Machine-learning estimates for real and hypothetical materials (not simulated directly):

At the ML-r²SCAN+rVV10 level, 2L-Nb2PTe2 (remark: this method failed a lab check) shows a work of separation of 0.386 J m⁻².
According to ML-r²SCAN+rVV10, amorphous Ga2O3–MgO–In2O3 (78.9 mol% Ga2O3, 16.5 mol% MgO, 4.6 mol% In2O3) (remark: a learned potential made the glass) has a density of 5.17 g/cm^3.
According to ML-r²SCAN+rVV10, CuZn (110) deposited on Ru-terminated RuSi (111) (caesium chloride structure) (remark: this method failed a lab check) has a work of separation of 2.84 J m⁻².
At the ML-r²SCAN with hybrid band edges level, an amorphous Sn0.8Tm0.2O1.9/4H-SiC stack (remark: a learned potential made the glass; this method failed a lab check; 4f levels left out) shows a conduction band discontinuity (Sn0.8Tm0.2O1.9 minus 4H-SiC) of -1.73 eV.
At the ML-HSE level, a germanium-on-vanadium substitution in ZnV2O6 (zinc metavanadate) in Pbcn, no. 60 (remark: further charges may be stable) shows a transition level ε(0/−1) measured from the VBM of 1.07 eV.
At the ML model of a learned potential level, amorphous Si28Se72 shows a density of 3.16 g/cm^3.
According to ML-HSE, amorphous Ge37As14Te33Se16 (at.%) (remark: a learned potential made the glass) has an estimated Eg (without band tails) of 1.42 eV.
At the ML-r²SCAN with HSE06 band edges level, interstitial hydrogen in Mg3SiO in Imma, no. 74 (growth conditions giving the lowest defect formation energy) (remark: further charges may be stable) shows a defect formation energy E^f for a mid-gap Fermi level of 1.33 eV.
According to ML-r²SCAN+rVV10 with HSE06 band edges, hexagonal Ti2AlC (0001) on top of tetragonal SnO2 (110) (remark: this method failed a lab check) has an n-type barrier height of -0.58 eV.
According to ML-r²SCAN, YSF (yttrium sulfofluoride) in R-3m, no. 166 has an ε_elec from r2SCAN of 4.56.
At the ML-r²SCAN level, intermetallic Ca3Y3Ni4 in Amm2, no. 38 shows a bulk modulus of 49.1 GPa.
At the ML-r²SCAN+rVV10 level, zirconium titanium sulfide (Zr3TiS8) in R-3m, no. 166 shows a valence-band hole effective mass of 0.69 m₀.
According to ML-r²SCAN, PdMg(SO4)F·2H2O in P2_1/m, no. 11 has a static dielectric constant κ of 6.43.
At the ML-r²SCAN level, tungsten molybdenum selenide (W7MoSe16) in P31m, no. 157 shows an estimated electronic band gap of 1.13 eV.
According to ML-r²SCAN with HSE06's shift, amorphous Bi90Ta10 oxide (remark: a learned potential made the glass; this method failed a lab check) has an estimated Tauc band gap of 3.13 eV.
At the ML-r²SCAN+rVV10 level, orthorhombic NiSi (001) grown on β′-NbRu (101), lattice match 3 (remark: this method failed a lab check) shows a work of separation of 3.97 J m⁻².
At the ML-r²SCAN+rVV10 level, aluminum indium gallium arsenide (Al4InGaAs10) in P-4n2, no. 118 shows a r2SCAN-BTE orientationally averaged lattice thermal conductivity at 300 K in the isotopically pure limit of 10.9 W m-1 K-1.
At the ML model of a dielectric-dependent hybrid + SOC level, the SrSnO3/BaZrO3 interface, (001) orientation, at the in-plane lattice constant of BaSn0.5Ti0.5O3 (remark: this method failed a lab check) shows a CBO (BaZrO3 relative to SrSnO3) of 1.31 eV.
According to ML-r²SCAN, a (10-11)-oriented surface of magnesium iridium silicide (Mg2Ir3Si) in R-3m, no. 166 has a surface energy σ of 1.76 J m⁻².
At the ML-HSE level, SrInGaO4 in Cmcm shows an estimated electronic band gap of 3.17 eV.
According to ML-r²SCAN+rVV10, thallium palladium bromide (TlPdBr3) in C2/c, no. 15 has an enthalpy of formation of -0.59 eV/atom.
According to ML-r²SCAN, intermetallic FeCo2Pt2 in Ama2, no. 40 has an estimated electronic band gap of 0.00 eV.
According to ML-r²SCAN with HSE06 band edges, an oxygen interstitial in gadolinium actinium oxide (GdAc5O8) in P3m1, no. 156 (growth conditions giving the lowest defect formation energy) (remark: further charges may be stable) has a defect formation energy E^f for a mid-gap Fermi level of -0.14 eV.
At the ML-r²SCAN+rVV10 level, SnAl2Br8 in P2/c shows a conduction-band effective mass of 1.70 m₀.
At the ML-HSE06 + SOC level, the InP/In0.4375Al0.5625As0.75P0.25 interface, (110) orientation, at the in-plane lattice constant of Hg0.3125Cd0.6875Se (remark: this method failed a lab check) shows a VBO (InP relative to In0.4375Al0.5625As0.75P0.25) of -0.12 eV.
At the ML-r²SCAN level, intermetallic Ca4Ag3In in Fd-3m, no. 227 shows an unscreened plasma frequency of 4.18 eV.
According to ML-r²SCAN with HSE06's shift, amorphous Si0.45La0.25Ca0.22B0.08O0.77N0.56 (remark: a learned potential made the glass; this method failed a lab check) has an estimated Tauc band gap of 4.26 eV.
At the ML-r²SCAN level, TmZn2 in Imma shows an electron-phonon resistivity at 300 K of 26.2 μΩ-cm.
According to ML-r²SCAN, amorphous Ta45Si29Sr26 oxide (remark: a learned potential made the glass) has a per-atom formation energy of -3.08 eV/atom.
According to ML-G0W0 with spin-orbit coupling, VIn2AgHgMoS8 in Cc, no. 9 has an estimated electronic band gap of 1.22 eV.
According to ML-r²SCAN+rVV10 with HSE06 band edges, Pt3Sn (111) deposited on BaO (001) (rock salt structure) has an n-type barrier height of 1.70 eV.
According to ML-r²SCAN+rVV10, cubic TiN (100) grown on rhombohedral RbTmS2 (10-14), lattice match 4 (remark: this method failed a lab check) has a work of separation of 0.67 J m⁻².